Estimates for ideal, clean interfaces

## fcc Ag(111)/rhombohedral RbDyS$_{2}$(0001) junction
surrogate r2SCAN+rVV10 results
remark: this method failed a lab check: work of separation
work of separation: 0.29 J/m²

## cubic AcH$_{2}$(111)/cubic Rb$_{2}$PbCl$_{6}$(110) junction
surrogate r2SCAN+rVV10 results
remark: this method failed a lab check: work of separation
work of separation: 2.7 J/m²

## monoclinic CoGe(100)/tetragonal CoSn$_{2}$(101) junction
surrogate r2SCAN+rVV10 results
work of separation: 2.22 J/m²

## monoclinic Pb$_{2}$O$_{3}$(100)/orthorhombic Ag$_{2}$SO$_{4}$(011) junction
surrogate r2SCAN+rVV10 results
work of separation: 1.24 J/m²

## P42/mnm TiO2(100) on P63mc MgTe(10-10)
surrogate r2SCAN+rVV10 results
work of separation: 0.46 J/m²

## P-3m1 La2O3(0001) on Fm-3m CdF2(111)
surrogate r2SCAN+rVV10 results
work of separation: 1.33 J/m²

## Ti(0001)/MnP-structured NiSi(111) interface
surrogate r2SCAN+rVV10 results
remark: this method has passed no lab check, and failed one on pairs that react
work of separation: 4.61 J/m²

## tetragonal FePd(001)/cubic LaPt$_{2}$(111) junction
surrogate r2SCAN+rVV10 results
work of separation: 3.02 J/m²